formula	theory	remark	valence offset (film less substrate) [eV]
Rh2S3 (100) [Pbcn]/Sr2B2O5 (100) [P21/c], fit 3	ML-r2SCAN+rVV10 with HSE06 band edges	-	2.24
I41/a CaWO4(101) on Fd-3m Ge(110)	ML-r2SCAN+rVV10 with HSE06 band edges	-	-3.98
CdZnTe2 (001) [P-4m2] [zincblende (100)]/Zn3Mo2O9 (10-2) [P21/m]	ML-r2SCAN+rVV10 with HSE06 band edges	-	2.62
Pm-3m Ca3PN(100) on C2/m SrBi2O4(100)	ML-r2SCAN+rVV10 with HSE06 band edges	-	2.79
Na2HgO2 (001) [I4/mmm]/GaSb (110) [F-43m]	ML-r2SCAN+rVV10 with HSE06 band edges	-	-0.60
Fddd BaAu2P4(001) on Pnnm InS(101)	ML-r2SCAN+rVV10 with HSE06 band edges	-	0.72
PbS (100) [Fm-3m]/GaSb (100) [F-43m]	ML-r2SCAN+rVV10 with HSE06 band edges	-	-0.75
P-421m BaSe3(100) on F-43m NbFeSb(110)	ML-r2SCAN+rVV10 with HSE06 band edges	-	-0.34
SrO (100) [Fm-3m]/La2O3 (110) [Ia-3]	ML-r2SCAN+rVV10 with HSE06 band edges	-	0.26
CrCl3 (0001) [R-3]/La3TaO7 (100) [Cmcm]	ML-r2SCAN+rVV10 with HSE06 band edges	-	-2.52
Fm-3m Rb2Se(110) on F-43m InP(100), fit 2	ML-r2SCAN+rVV10 with HSE06 band edges	-	-0.62
PrScO3 (101) [Pnma]/CuInS2 (101) [I-42d]	ML-r2SCAN+rVV10 with HSE06 band edges	4f levels left out	-1.97
Pnma ThS2(100) on Pna21 ZnGeN2(010)	ML-r2SCAN+rVV10 with HSE06 band edges	-	0.66
Li2S (110) [Fm-3m]/AlInAs2 (001) [P-4m2] [zincblende (100)]	ML-r2SCAN+rVV10 with HSE06 band edges	-	-1.83
C2/m ZnV2O6(001) on I-42d CuBSe2(110)	ML-r2SCAN+rVV10 with HSE06 band edges	-	-2.47
R-3 MgTiO3(0001) on R-3m Bi2Se3(0001)	ML-r2SCAN+rVV10 with HSE06 band edges	-	-0.81
I4122 CdAs2(100) on P2/c ZnWO4(110), fit 4	ML-r2SCAN+rVV10 with HSE06 band edges	-	3.57
NaHoS2 (10-14) [R-3m]/CdS (110) [F-43m]	ML-r2SCAN+rVV10 with HSE06 band edges	4f levels left out	-0.22
PbS (100) [Fm-3m]/C (100) [Fd-3m]	ML-r2SCAN+rVV10 with HSE06 band edges	-	1.00
HfSe2 (0001) [P-3m1]/InGaO3 (0001) [P63/mmc]	ML-r2SCAN+rVV10 with HSE06 band edges	-	2.14
B (11-20) [R-3m]/AlInP2 (100) [P-4m2] [zincblende (110)]	ML-r2SCAN+rVV10 with HSE06 band edges	-	1.13
P63/mmc WSe2(0001) on R-3m RbHoSe2(10-14)	ML-r2SCAN+rVV10 with HSE06 band edges	4f levels left out	-0.09
InGaO3 (0001) [P63/mmc]/K2O (111) [Fm-3m], fit 2	ML-r2SCAN+rVV10 with HSE06 band edges	-	-3.21
ZnO (0001)A [P63mc]/BaMg2Sb2 (0001) [P-3m1]	ML-r2SCAN+rVV10 with HSE06 band edges	-	-2.08